Task: estimate the ML-r2SCAN meta-GGA result for Fe2Si2BiSbIrRu2 [I-4m2, #119].
Answer: plasma energy 3.23 eV

Q: What does ML-r2SCAN meta-GGA give for Ba8Sr3Ca4Mn5Al10Ge3 [P4/mmm, #123]?
A: The plasma energy is 1.62 eV.

Task: estimate the ML-r²SCAN+rVV10 result for VMoSe2Te2 [P-6m2].
Answer: plasma energy 0.79 eV

Q: What does ML-r2SCAN meta-GGA give for Ta8Nb2Al [P-1, #2]?
A: The unscreened plasma frequency ωp from the r²SCAN functional is 3.72 eV.

Task: estimate the ML-r²SCAN+rVV10 result for Y3NbC3 [Pmma].
Answer: plasma energy 2.12 eV

Task: estimate the ML-r2SCAN meta-GGA result for Mg9NbIn3Ga4Sn2 [P-6, #174].
Answer: plasma energy 4.09 eV

Task: estimate the ML-r²SCAN+rVV10 result for cerium phosphide (CeP) [Fm-3m, #225].
Answer: plasma energy 1.83 eV

Task: estimate the ML-r2SCAN meta-GGA result for Pd3AuZn6 [P2_1/m, #11].
Answer: plasma energy 6.42 eV

Task: estimate the ML-r²SCAN+rVV10 result for Mn2SbSe [Pmmn, #59].
Answer: plasma energy 2.37 eV

Task: estimate the ML-r2SCAN meta-GGA result for MnCo5Ga4 [P4/mmm, #123].
Answer: plasma energy 3.63 eV

Q: What does ML-r2SCAN meta-GGA give for Fe2Co3Ni4 [I-4, #82]?
A: The plasma energy is 6.09 eV.

Task: estimate the ML-r²SCAN, from the Fermi surface result for Co5Ni [Ibam, #72].
Answer: mean plasma energy ħω_p 6.81 eV

Q: What does ML-r2SCAN meta-GGA give for BaCu6Sn6 [I41/amd]?
A: The plasma energy is 4.02 eV.

Task: estimate the ML-r2SCAN meta-GGA result for YAl4Zn4Cr4 [C2/m, #12].
Answer: plasma energy 1.94 eV

Task: estimate the ML-r2SCAN meta-GGA result for Co2Ni3Pt3 [Pmmm, #47].
Answer: plasma energy 5.86 eV

Q: What does ML-r2SCAN meta-GGA give for GdSn [Pnma]?
A: The plasma energy is 2.87 eV.